Surrogate-model predictions

| formula | system | functional | binding energy for E_F pinned at the conduction band's bottom [eV] |
|---|---|---|---|
| ferroelectric orthorhombic HfO2 | K substituting for Hf with Zr occupying one Hf site as its nearest neighbour | surrogate HSE06 | -0.34 |